Surrogate-model predictions

{"compound": "wurtzite AlN", "space_group": "P63mc", "system": "Cr_{i}–Si_{Al} complex", "method": "ML-HSE06", "remark": "shallow levels aren't counted", "(+3/+4) charge transition level above the VBM [eV]": 0.08}
{"compound": "HfO2", "space_group": "Pca21", "system": "Be on Hf's site next to Lu on Hf's site", "method": "estimated HSE06", "remark": "shallow levels aren't counted", "(-3/-1) charge transition level above the VBM [eV]": 1.84}
{"compound": "4H-SiC", "system": "Cr_{i}–Be_{i} complex", "method": "estimated HSE06", "remark": "shallow levels aren't counted", "(0/+1) charge transition level above the VBM [eV]": 2.38}